Estimates for ideal, clean interfaces

| compound | theory | work of separation [J/m²] |
|---|---|---|
| I4/mmm Sr3Ti2O7(001) on I-42d ZnSnP2(110) | estimated r2SCAN+rVV10 | 0.8 |